Estimates, from a fitted model

# ML-estimated lattice thermal conductivity [W m⁻¹ K⁻¹]; ML-estimated energy of formation [eV/atom]
NbInRu<sub>2</sub> is 5.7 -0.38
RbPr2Na3Te5 is 0.82 -1.4
Ag2HgSnTe4 is 0.51 -0.15
La<sub>0.52</sub>Y<sub>0.48</sub>Cu<sub>2</sub> is 2.71 -0.23
HfZn2Bi2 is 1.92 -0.20
MgCu(NiSb)<sub>2</sub> is 3.04 -0.30
CaBe<sub>2</sub>Sb<sub>2</sub> is 7.5 -0.43
KSe is 0.75 -1.1
TbCu0.36Pd0.7As2 is 2.35 -1.0
Lu2Pt2Zr is 4.07 -1.1
YbSr<sub>0.6</sub>Mg<sub>1.4</sub>Bi<sub>2</sub> is 1.93 -0.76
CdSb<sub>2</sub>Sn is 2.74 -0.05
Ca<sub>5</sub>Ti<sub>6</sub>Al<sub>2</sub> is 4.77 -0.12
InCu<sub>2</sub>Te<sub>2</sub> is 1.79 -0.25
RuGe0.1Sb2Te0.9 is 1.33 -0.28
CuIn<sub>0.31</sub>Al<sub>0.69</sub>Te<sub>2</sub> is 3.97 -0.42